ML estimates for materials that may not exist

a-Ge₃₅Si₃₀Se₃₅ (at.%) was studied in ML-r2SCAN (remark: a learned potential made the glass), where its static k value equals 14.3.
a-Ge₀.₉₂Al₀.₀₅La₀.₀₃O₁.₀₂N₀.₆₃ was studied in an ML model of a learned potential, where its dens. equals 3.98 g/cm³.
Within ML-HSE06 with spin–orbit coupling, In0.625Ga0.375As0.8125P0.1875/In0.6875Ga0.3125As on InP(110) (remark: this method failed a lab check) is found to have a conduction-band edge of In₀.₆₈₇₅Ga₀.₃₁₂₅As above that of In₀.₆₂₅Ga₀.₃₇₅As₀.₈₁₂₅P₀.₁₈₇₅ of -0.09 eV.
Sr₂SeI₂ (R-3m) was studied in ML-r2SCAN, where its incompressibility equals 12.6 GPa.